Q: What does ML-r²SCAN give for monoclinic zinc gold oxide (Zn₂Au₂O₃) [C2/c, #15]?
A: The effective mass of electrons is 0.49 m_0.